Estimated by a model fitted to DFT

Ti$_5$Se$_4$(100) covered by ruthenium aluminide (100) by ML-estimated r2SCAN+rVV10 → work of separation 3.73 J/m²
magnesium germanium nitride (010) covered by Nb$_5$Ge$_3$(101) by ML-estimated r2SCAN+rVV10 (remark: this method failed a lab check: work of separation) → work of separation 2.74 J/m²
Pm-3m TbHg(100) on P-3m1 SrMg2N2(10-11) by ML-estimated r2SCAN+rVV10 (remark: this method failed a lab check: work of separation) → work of separation 1.74 J/m²
Im-3m Ta(110) on Fd-3m LaRh2(111) by ML-estimated r2SCAN+rVV10 → work of separation 3.3 J/m²
YZn(111) covered by monoclinic molybdenum dioxide (100) by ML-estimated r2SCAN+rVV10 → work of separation 2.42 J/m²
titanium diboride (0001) covered by palladium diantimonide (111) by ML-estimated r2SCAN+rVV10 → work of separation 3.72 J/m²
titanium trialuminide (101) covered by Nb$_5$N$_6$(10-10) by ML-estimated r2SCAN+rVV10 → work of separation 3.56 J/m²
HoHg(110) covered by titanium aluminum carbide 312 (0001) by ML-estimated r2SCAN+rVV10 → work of separation 3.03 J/m²
silver(111)/hafnium monosilicide (210) by ML-estimated r2SCAN+rVV10 (remark: this method has passed no lab check, and failed one on pairs that react) → work of separation 2.2 J/m²
δ-NbN(100) covered by Mo$_3$Al$_2$C(100) by ML-estimated r2SCAN+rVV10 → work of separation 3.8 J/m²
nickel(111) covered by titanium(III) oxide (0001) by ML-estimated r2SCAN+rVV10 → work of separation 2.69 J/m²
Ta$_2$Te$_3$(20-1) covered by PdGa(100) by ML-estimated r2SCAN+rVV10 → work of separation 0.83 J/m²
cubic tantalum nitride (100) covered by tin(101) by ML-estimated r2SCAN+rVV10 → work of separation 1.5 J/m²
nickel(001)/dititanium nitride (101) by ML-estimated r2SCAN+rVV10 (remark: this method has passed no lab check, and failed one on pairs that react) → work of separation 3.93 J/m²
tin(IV) fluoride (001) covered by NdZn(100) by ML-estimated r2SCAN+rVV10 (remark: this method failed a lab check: work of separation) → work of separation 1.77 J/m²
hafnium monosilicide (210) covered by silver(110) by ML-estimated r2SCAN+rVV10 → work of separation 2.04 J/m²